| Formula | Symmetry | Theory | Largest shear thickness coupling k2 [%] |
|---|---|---|---|
| calcium magnesium oxide Ca4MgO5 | I4 | ML-r2SCAN | 1 |
| Cu4Po4Ti | I-42m | ML-r2SCAN | 0 |
| AsCa4OSb | I4mm | ML-r2SCAN | 2 |
| Ba3Ti2O7 | Cmc21 | ML-r2SCAN | 36 |
| Ag2AlBO4 | I-4 | ML-r2SCAN | 3 |
| AsCaMgPSr | Cmc21 | ML-r2SCAN+rVV10 and r2SCAN | 10 |
| CuGeHo3S7 | P63 | ML-r2SCAN | 28 |
| Ca4GeTe5 | I4 | ML-r2SCAN+rVV10 and r2SCAN | 5 |
| Ge2O3(SO4) | Pmn21 | ML-r2SCAN+rVV10 and r2SCAN | 6 |
| Cd2SeTe2Zn | P3m1 | ML-r2SCAN+rVV10 and r2SCAN | 0 |
| BMnNiO4 | Pc | ML-r2SCAN+U and PBEsol+U | 2 |
| cobalt tin sulfide Co4SnS8 | F-43m | ML-r2SCAN | 0 |
| barium scandium aluminum oxide Ba2ScAlO5 | Ima2 | ML-r2SCAN | 3 |
| calcium iridium oxide Ca3Ir2O7 | Cmc21 | ML-r2SCAN | 1 |
| barium thorium zirconium oxide Ba2ThZrO6 | P4mm | ML-r2SCAN | 2 |
| K2MgSi2O6 | Fdd2 | ML-r2SCAN | 4 |
| PRbSe2 | Cc | ML-r2SCAN+rVV10 and r2SCAN | 2 |
| zirconium lead oxide Zr3PbO8 | P-43m | ML-r2SCAN | 34 |
| Bi3MnS8Sc7Te9Zn | Cm | ML-r2SCAN+rVV10 and PBEsol+U | 1 |
| ZnCr2O7 (zinc dichromate) | P21 | ML-r2SCAN | 9 |
| NiO6ReSe | Cc | ML-r2SCAN and HSE06 | 3 |
| Cu2GeMgTe4 | I-42m | ML-r2SCAN+rVV10 and r2SCAN | 0 |
| Ca7La6O19PSbZr3 | P-421m | ML-r2SCAN | 1 |
| palladium lead sulfide PdPbS | Cm | ML-r2SCAN | 2 |